Estimates, from a fitted model

ML-estimated volume per atom [Å³ per atom]:
BiIF8 | 16.12
BiCoK5Cl2 | 35.3
N3P | 12.04
Te6OCl5 | 29.1
Zn0.91Cu0.09Se | 22.4
Mo3ScRb3O12 | 18.26
CuGdP2 | 17.38
NiNa2As2 | 21.1
Na7Sc3O8 | 13.43
Al3Pr2Na3O9 | 12.49
CoSrSiH2O5 | 10.84
Cr2LiKAs2O9 | 12.70
SrTe2PbO6 | 17.59
NaSrC3Cl3O3 (C2/c, #15) | 18.19
BaVC2O3F5 | 13.47
Re2O5F4 (P2_1/c, #14) | 14.87
CrB6Ir2 | 8.80
NbNdSr2O6 | 14.60
ZnCsErS3 | 26.5
Na3Bi6Hg2P3S20 | 23.8
As2H24Mn3S6Yb12 | 12.70
Na2CoSe2O6 | 13.47
CaMn(CO3)2 | 11.10
Sr2MnAs2Ni2O2 | 16.55
MgCo0.5Rh0.5 | 15.29
CdH2S2BrN3 | 16.12
NiTbH3TeO7 | 10.19
Pr3BTc2Br2 | 23.5
K4Hf3W14 | 20.1
CsBr2 | 41.7
Ti4B2.55O0.45C2 | 9.79
LiKO | 14.94